Machine-learning estimates, not calculations

Calculations on a film of trigonal GaPO4 (10-12) on cubic BAs (110) with ML-r²SCAN+rVV10 yield a work of separation of 1.44 J/m².
With ML-r²SCAN+rVV10, we obtain for P63/mmc Zr(0001) on I4/mcm Ta5Si3(211) a work of separation of 3.97 J/m².
Calculations on a film of fluorite-type PrH2 (111) on cementite-type Cr3C (001) with ML-r²SCAN+rVV10 yield a work of separation of 2.82 J/m².
Calculations on a film of antiperovskite Ti3AlC (111) on β-Ta2N (0001) with ML-r²SCAN+rVV10 yield a work of separation of 6.05 J/m².
With ML-r²SCAN+rVV10, we obtain for a film of pyrite-type PdSb2 (110) on hexagonal NiSb (10-11) a work of separation of 2.13 J/m².
Calculations on a film of tetragonal MnIr (112) on rhombohedral Bi2Te3 (0001) with ML-r²SCAN+rVV10 (remark: this method failed a lab check: work of separation) yield a work of separation of 1.61 J/m².
With ML-r²SCAN+rVV10, we obtain for a film of hexagonal WC (10-10) on orthorhombic Ti3B4 (001) a work of separation of 4.56 J/m².
With ML-r²SCAN+rVV10, we obtain for a film of L12 CuAu3 (100) on cubic YMg (110) a work of separation of 3.09 J/m².
With ML-r²SCAN+rVV10, we obtain for Cmcm ZrGe2(001) on Fm-3m Cs2TeBr6(100) (remark: this method failed a lab check: work of separation) a work of separation of 0.37 J/m².
Calculations on the interface between Ti (0001) and sinoite-type Si2N2O (110) with ML-r²SCAN+rVV10 (remark: this method failed its lab check) yield a work of separation of 3.14 J/m².
With ML-r²SCAN+rVV10, we obtain for a film of cubic AlAs (110) on hexagonal InGaO3 (0001) a work of separation of 1.9 J/m².
Calculations on Pnnm FeP2(001) on C2/m NiPS3(001) with ML-r²SCAN+rVV10 yield a work of separation of 0.89 J/m².
With ML-r²SCAN+rVV10, we obtain for a film of tetragonal V8N (110) on cubic GaN (110) (remark: this method failed a lab check: work of separation) a work of separation of 3.29 J/m².
Calculations on a film of tetragonal Sn (100) on CrB-type TaB (010) with ML-r²SCAN+rVV10 yield a work of separation of 3.39 J/m².
With ML-r²SCAN+rVV10, we obtain for a film of tetragonal BaWO4 (001) on hexagonal MoSe2 (0001) a work of separation of 0.34 J/m².
With ML-r²SCAN+rVV10, we obtain for a film of tetragonal CoPt (101) on rhombohedral Al2O3 (0001) (remark: this method failed a lab check: work of separation) a work of separation of 1.64 J/m².
Calculations on a film of hexagonal Mg (0001) on β-YSF (0001) with ML-r²SCAN+rVV10 (remark: this method failed a lab check: work of separation) yield a work of separation of 0.54 J/m².
With ML-r²SCAN+rVV10, we obtain for R-3m LiPb(10-11) on P2/c InTaO4(010) (remark: this method failed a lab check: work of separation) a work of separation of 1.87 J/m².
With ML-r²SCAN+rVV10, we obtain for the interface between Al (111) and α-MoB-type WB (112) (remark: this method has passed no lab check, and failed one on pairs that react) a work of separation of 2.93 J/m².
With ML-r²SCAN+rVV10, we obtain for a film of orthorhombic Pd3S (111) on cubic MgAu (110) a work of separation of 2.67 J/m².
With ML-r²SCAN+rVV10, we obtain for P6/mmm LaCu2(0001) on Fm-3m GeTe(111) (remark: this method failed a lab check: work of separation) a work of separation of 1.63 J/m².
Calculations on a film of cubic Ir (111) on rhombohedral RbLuS2 (10-14) with ML-r²SCAN+rVV10 (remark: this method failed a lab check: work of separation) yield a work of separation of 1.34 J/m².
Calculations on P63/mmc Pr(0001) on P42/mnm MoO2(001) with ML-r²SCAN+rVV10 yield a work of separation of 2.99 J/m².
Calculations on a film of hexagonal ZnS (0001)A on cubic Cs2PbCl6 (111) with ML-r²SCAN+rVV10 yield a work of separation of 0.85 J/m².